# Approximate values from a learned model for materials that may not exist

[ML-r2SCAN and r2SCAN+rVV10] orthorhombic BiCa₃P (space group Pnma): total (electronic + ionic) dielectric constant = 19.0
[ML-r2SCAN+rVV10] stack of two RhPS₃ monolayers (remark: this method failed a lab check): separation work = 0.307 J m⁻²
[ML-r2SCAN+rVV10] amorphous Ti57Zr43 oxide (remark: a learned potential made the glass): mass density ρm = 4.66 g/cm^3
[ML-r2SCAN, quasi-harmonic to first order] orthorhombic Ba₂Ge₃Li₅Si (space group Cmmm): mean linear thermal expansion coefficient at 300 K from r2SCAN = 22.5 ×10⁻⁶ K⁻¹
[ML-r²SCAN] cubic Al₂MgO₄(111) surface (space group Fd3̄m), from the bulk band edges: IP = 4.57 eV
[ML-r2SCAN+U] rhombohedral La₂Mo₂O₉ (space group R3m) (remark: without LO-TO splitting): top zone-centre optical mode = 905 cm-1
[ML-r2SCAN+rVV10] tetragonal Ba₄Sb₂O(001) grown on monoclinic Gd₃BiO₃(201̄) (remark: this method failed a lab check): interface separation energy = 0.85 J m⁻²
[ML-r2SCAN+rVV10] monoclinic TaSb₂(001) grown on orthorhombic YAlO₃(100) (remark: this method failed a lab check): interface separation energy = 1.67 J m⁻²
[ML-r2SCAN+rVV10 with HSE06 band edges] W(111)/single-layer SnS contact (remark: this method failed a lab check): Schottky barrier height for electrons = 0.83 eV
[an ML model of a dielectric-dependent hybrid with spin–orbit coupling] AgTaO₃/PbSn₀.₂₅Ti₀.₇₅O₃, (001) orientation, at the in-plane lattice constant of NaNbO₃ (remark: this method failed a lab check): band offset VBM(first layer) − VBM(second layer) = -0.42 eV
[ML-r2SCAN+rVV10] CaB2S4 (space group P21/c), (111) surface: IP = 5.81 eV
[ML-r²SCAN] trigonal In₂SeTeY₂ (space group P321): rigidity modulus = 23.2 GPa
[ML-r²SCAN] tetragonal N₅Na₃Sc₉Sr₆ (space group P4/mmm): ωp = 2.26 eV
[ML-r2SCAN+rVV10] orthorhombic BaS₄Y₂ (space group Cmcm), for T = 300 K: kL (no isotope scattering) = 3.6 W/mK
[ML-r2SCAN+rVV10] a-InGeSe (atomic ratio In:Ge:Se = 32:22:46) (remark: a learned potential made the glass): formation energy E_f = -0.32 eV/atom
[ML-r2SCAN+U] trigonal CrGaO₆Ru (space group P3̄1c): predicted band gap = 0.00 eV